ML-r2SCAN+rVV10 on a learned potential's paths gives Sbᵢ diffusion in tetragonal O2 P2 Sb3 Te3 [I4, tetragonal] (path: the easiest) a migration barrier of 0.50 eV.
ML-r2SCAN on a learned potential's paths gives Br migration by the interstitial mechanism in Mn3Br2 [R-3m] (path: the easiest) a migration barrier of 0.49 eV.
ML-r2SCAN+U on a learned potential's paths predicts that Luᵢ diffusion in cubic Lu2 Mn2 O7 [Fd-3m, cubic] (ion charge: 3, path: the easiest) has a migration barrier of 2.60 eV.
ML-r2SCAN on a learned potential's paths gives Caᵢ diffusion in orthorhombic B2 Ca1 O4 [Imma, orthorhombic] (ion charge: 2, path: the easiest) a migration barrier of 1.02 eV.
ML-r2SCAN on a learned potential's paths gives rhodium vacancy migration in orthorhombic Be1 Cu1 Er1 Rh3 [Amm2, orthorhombic] (path: the easiest) a migration barrier of 1.61 eV.
ML-r2SCAN on a learned potential's paths predicts that Mg migration by the vacancy mechanism in MgSi2S3 [Fm-3m] (charge: 2, path: the easiest) has a migration barrier of 0.89 eV.
ML-HSE06 on a learned potential's paths predicts that S migration by the interstitial mechanism in BaYCuS3 [P21/m] (path: the easiest) has a migration barrier of 0.62 eV.
ML-r2SCAN on a learned potential's paths gives oxygen vacancy migration in calcium ferrite-type SrSc₂O₄ (ion charge: -2, path: the easiest) a migration barrier of 0.74 eV.
ML-r2SCAN+rVV10 on a learned potential's paths gives selenium vacancy migration in rhombohedral Ba1 Se2 Tl2 [R-3m, rhombohedral] (ion charge: 2, path: the easiest) a migration barrier of 1.12 eV.
ML-r2SCAN on a learned potential's paths predicts that Sc migration by the interstitial mechanism in Sc2S3 [R-3c] (charge: 3, path: the easiest) has a migration barrier of 2.04 eV.
ML-r2SCAN on a learned potential's paths gives Ir migration by the vacancy mechanism in Ba3IrO5 [Pnma] (charge: 2, path: the easiest) a migration barrier of 2.35 eV.
ML-r2SCAN+U on a learned potential's paths gives Li migration by the vacancy mechanism in LiVSn2O6 [C2/c] (charge: 1, path: the easiest) a migration barrier of 1.49 eV.
ML-r2SCAN on a learned potential's paths predicts that cobalt vacancy migration in cubic Co3 Nb1 [Pm-3m, cubic] (path: the easiest) has a migration barrier of 1.41 eV.
ML-r2SCAN+rVV10 on a learned potential's paths gives aluminum vacancy migration in triclinic Al8 As7 Sb1 [P-1, triclinic] (ion charge: 3, path: the easiest) a migration barrier of 1.63 eV.
ML-r2SCAN on a learned potential's paths predicts that copper vacancy migration in orthorhombic Cu1 S1 Sr1 Te2 Y1 [Cmcm, orthorhombic] (ion charge: 1, path: the easiest) has a migration barrier of 0.79 eV.
ML-r2SCAN on a learned potential's paths gives Zn migration by the vacancy mechanism in TiZn8 [I4/mmm] (path: the easiest) a migration barrier of 0.30 eV.